Surrogate-model predictions for possibly hypothetical materials:

ML-DFT-r2SCAN gives tetragonal ZnIrMnTa (I-4m2) an RMS Fermi velocity of 2.07 ×10⁵ m/s. ML-DFT-r2SCAN gives tetragonal Al3CuHf4 (P4/mmm) an unscreened intraband plasma energy of 4.16 eV. ML-DFT-r2SCAN gives Cu2Mo2O5 (P2/m) a volumetric mass density of 6.08 g/cm3. ML-HSE06, of the electrons alone, at long wavelengths gives Lu2Po5O13 (I-4m2) a RI of 2.33. ML-DFT-r2SCAN predicts that orthorhombic GeAl3 (Pnma) has a frequency of the highest phonon mode of 336 cm^-1. ML-r2SCAN shifted to the HSE06 gap predicts that CaMgOS (Pca21) has a refractive index along the c axis at 589 nm of 2.00. ML-DFT-r2SCAN predicts that tetragonal Nb2RbCsAs2O10F2 (P4/nmm) has an atomization energy per atom of 5.13 eV atom⁻¹. ML-DFT-r2SCAN gives tetragonal Pd12FeCr3 (P4/mmm) a real permittivity ε′ at 633 nm of -9.3.